Predictions of a model fitted to DFT (not calculations):

cubic Mo3Ge(110)/hexagonal C(0001) | ML-r2SCAN+rVV10 | contact potential Vc -0.30 eV
Ba3HfTa4O15 (P4/mbm) | ML-r2SCAN+rVV10 | net spin moment 0.000 μ_B/atom